Task: estimate the ML-r²SCAN result for hexagonal LaAg2Al3 intermetallic in P6/mmm.
Answer: minimum unscreened plasma energy over polarizations 4.46 eV

Q: What does ML-r²SCAN give for monoclinic Y2Sc2Zr3Ta4C8 in C2/m?
A: The minimum unscreened plasma energy over polarizations is 1.96 eV.

Task: estimate the ML-r²SCAN result for Ca3Al5BRuPt4 in P2/m.
Answer: minimum unscreened plasma energy over polarizations 2.55 eV

Task: estimate the ML-r²SCAN result for tetragonal MgRuAs (magnesium ruthenium arsenide) in P4/nmm.
Answer: minimum unscreened plasma energy over polarizations 2.68 eV

Q: What does ML-r²SCAN give for SrMg2Ga2Al2 in R-3m?
A: The minimum unscreened plasma energy over polarizations is 3.22 eV.

Q: What does ML-r²SCAN give for rhombohedral Mg2Si3In2 in R3m?
A: The minimum unscreened plasma energy over polarizations is 2.53 eV.

Task: estimate the ML-r²SCAN result for hexagonal MnZn5Ag3RuAu2 in P-6m2.
Answer: minimum unscreened plasma energy over polarizations 3.98 eV

Q: What does ML-r²SCAN give for trigonal ZrTi3C2S2 in P3m1?
A: The minimum unscreened plasma energy over polarizations is 2.22 eV.